Rough figures, taken from calculations and perturbed at random

Compound & Symmetry & System & Theory & Migration barrier (along [0 0 1]) [eV] \\
\hline
HfO2 & Pca21 & interstitial Ni atoms [0], polar orthorhombic & approximate r2SCAN & 0.89 \\